Surrogate-model predictions

estimated r2SCAN gives interstitial S atoms carrying total charge 0 in HfO2 (monoclinic) a migration barrier of 1.82 eV.

surrogate HSE06 gives an O interstitial beside C substituting for O in α-Al2O3 (remark: shallow levels aren't counted) a transition level above valence band (+3/+2) of 2 eV.

estimated HSE06 predicts that the first-neighbour pair formed by substitutional La on the Ga site and one F atom in an interstitial position in wurtzite GaN has a binding energy evaluated at the conduction band's bottom of 0.73 eV.

ML-HSE06 gives the nearest-neighbour configuration of a single Li interstitial and Mg occupying one Si site in diamond cubic Si (Fd-3m) a binding energy with pair and constituents neutral of 1.55 eV.